1. NbTlHg3As3O13 (#2): ML-DFT-r2SCAN mean electron effective mass 1.09 electron masses
2. Ni4InSbO8 (#65): ML-DFT-HSE06 predicted band gap 2.79 eV
3. PdSn3 on AlN(0001): ML-r²SCAN with HSE06 band edges (remark: this method failed a lab check) electron barrier 2.35 eV
4. YSi(001) (Cmcm)/CaF2(110) (Fm-3m) interface: ML-r²SCAN+rVV10 with HSE06 band edges (remark: this method failed a lab check) electron barrier 2.19 eV
5. Sn(100) bonded to V-terminated V3Si(001): ML-r²SCAN+rVV10 (remark: this method failed a lab check) work of separation 2.60 J/m²
6. Rb2Na5O2I3 (#139): ML-r²SCAN+rVV10 hole mass 4.6 m_e
7. Sr2GdOsO6 (C2/m), (100) surface: ML-RPBE adsorption energy of H by RPBE -0.57 eV
8. Cr3CoO6 (#148), neutral O vacancy (V_O), O-rich: ML-DFT-r2SCAN formation energy 4.90 eV
9. ZrC(100)/monolayer Bi2Se3: ML-r²SCAN+rVV10 unrelaxed work of separation 0.57 J/m²
10. Al2SiO5 (Cmc21), at 300 K: ML-DFT-r2SCAN isotopically pure lattice thermal conductivity 13.6 W/(m K)
11. Nb2NiP3 (#12), (20-1)-oriented surface: ML-DFT-r2SCAN work function 4.90 eV
12. KGe3AsP2 (Pmc21), (110) surface, from the bulk band edges: ML-DFT-HSE06 ionization potential 4.55 eV
13. IrPt3B2 (#12): ML-DFT-r2SCAN shear modulus 61 GPa
14. KAuO2(001) (Pmmm)/CuInS2(101) (I-42d) heterostructure: ML-r²SCAN+rVV10 with HSE06 band edges valence offset (film less substrate) 0.52 eV
15. RbIn8Hg7Cl32 (#14): ML-DFT-HSE06 predicted band gap 0.35 eV
16. C8H9BrO2 (#44): ML-r²SCAN+U+rVV10 formation energy -0.22 eV per atom
17. BaSn3O4 (#190), Li interstitial (Li_i): an ML model of the study of a defect (r²SCAN, against HSE06's band edges) (remark: further charges may be stable) defect's formation energy in mid-gap, under the growth that favours it 1.39 eV
18. Ca6MgSn2Te5S4 (P21/m): ML-DFT-HSE06 predicted band gap 1.29 eV
19. Al2Se2Te (#109): ML-r²SCAN+rVV10 (remark: without LO-TO splitting) highest zone-center phonon frequency 427 cm⁻¹
20. LiSr3Ni2N3 (P21): ML-DFT-r2SCAN bulk modulus 71 GPa
21. amorphous Sm0.6Ti0.4O1.7 on Si: ML-r²SCAN with hybrid band edges (remark: a learned potential made the glass; this method failed a lab check; 4f levels left out) electron barrier 1.18 eV
22. Pb(111) bonded to Ru-terminated RuSi(111): ML-r²SCAN+rVV10 (remark: this method failed a lab check) work of separation 1.70 J/m²
23. NaAl(PO4)F (C2/c), at 300 K: ML-DFT-r2SCAN isotopically pure lattice thermal conductivity 6.2 W/(m K)
24. CoCr2O4(100) (Fd-3m)/Rb2PbCl6(110) (Fm-3m) heterostructure: ML-r²SCAN+rVV10 with HSE06 band edges valence offset (film less substrate) 0.93 eV